Machine-learning estimates, not calculations

| Formula | Space group | System | Theory | Result |
|---|---|---|---|---|
| monoclinic ZrO2 | P21/c | Ga on Zr's site next to interstitial Mn | estimated HSE06 | binding energy (positive if they attract) (Ga_Zr(-1) + Mn_i(+2) → Ga_Zr–Mn_i(+1)) 1.25 eV |
| alpha-Al₂O₃ | R-3c, no. 167 | magnesium at the aluminum position paired with interstitial nickel (Mg(Al)–Niᵢ) | estimated HSE06 | binding energy (positive if they attract) (between neutral defects) 4.42 eV |
| alpha-quartz GeO₂ | P3₁21, no. 152 | beryllium at the germanium position paired with potassium at the germanium position (Be(Ge)–K(Ge)) | ML-estimated HSE06 | binding energy (positive if they attract) (Fermi level at the conduction band's bottom) -2.09 eV |
| cubic Y₂O₃ | - | tungsten at the yttrium position paired with zirconium at the yttrium position (W(Y)–Zr(Y)) | estimated HSE06 | binding energy (positive if they attract) (W_Y(-1) + Zr_Y(0) → W_Y–Zr_Y(-1)) 0.74 eV |
| 2H-WSe₂ | - | aluminum at the tungsten position paired with calcium at the tungsten position (Al(W)–Ca(W)) | surrogate HSE06 | binding energy (positive if they attract) (Al_W(0) + Ca_W(0) → Al_W–Ca_W(0)) 1.31 eV |
| C | Fd-3m | Bi on C's site next to O on C's site | ML-predicted HSE06 | binding energy (positive if they attract) (between neutral defects) 5.08 eV |
| InGaZnO₄ | P2/m, no. 10 | hafnium at the zinc position paired with an oxygen-on-zinc antisite (Hf(Zn)–O(Zn)), ordered alloy | estimated HSE06 | binding energy (positive if they attract) (Hf_Zn(+2) + O_Zn(-2) → Hf_Zn–O_Zn(0)) 2.09 eV |
| ordered Hf₀.₅Zr₀.₅O₂ | Pc, no. 7 | aluminum at the hafnium position paired with interstitial nitrogen (Al(Hf)–Nᵢ), ordered alloy | estimated HSE06 | binding energy (positive if they attract) (Al_Hf(-1) + N_i(0) → Al_Hf–N_i(-1)) 0.59 eV |